None of the values below was calculated or measured; each is a machine-learned estimate of what the named method would yield. Some random noise has been added.

For a single molybdenum interstitial at the interface of iridium on germanium(001) (remark: an idealized interface), we find the ML-r2SCAN meta-GGA energy of segregation (dopant at the optimal interface site minus dopant in the semiconductor) to be -3.3 eV.
ML-r2SCAN meta-GGA puts the segregation energy for the yttrium antimonide/silicon(001) interface with an extra vanadium atom between lattice sites (remark: an idealized interface) at -1.6 eV.
The predicted work of separation (relaxed, with the impurity staying on whichever surface gives the lower energy) for Pt3Sn(111) on V-terminated vanadium diboride (0001) with an amount of titanium equivalent to 2/3 ML trapped beneath the film (remark: this method has passed no lab check, and failed one on pairs that react), using ML-r²SCAN+rVV10, is about 5.3 J m⁻².
Note on a complex of a Ru dopant on an Al site and a C dopant on a La site (Ru_Al–C_La) in rhombohedral perovskite lanthanum aluminate: association energy for neutral pair from neutral constituents (positive if bound) with ML-HSE06 hybrid DFT is 0.71 eV.
